{"compound": "CaTa4O11(11-20) [P6322] on germanium(100) [Fd-3m]", "method": "ML-r2SCAN+rVV10 with HSE06 band edges", "valence-band edge of CaTa4O11 above that of Ge [eV]": -3.9}
{"compound": "CaY2H8", "space_group": "Immm", "method": "ML-DFT-r2SCAN", "hole mass [mₑ]": 0.4}
{"compound": "CaCuZnAl3", "space_group": "P-6m2", "system": "(11-20) surface", "method": "ML-DFT-r2SCAN", "Ead of S using r²SCAN [eV]": -2.3}
{"compound": "FrLiCdTe2", "space_group": "I-4m2", "system": "at 300 K", "method": "ML-r2SCAN+rVV10", "isotopically pure lattice thermal conductivity [W/mK]": 1.1}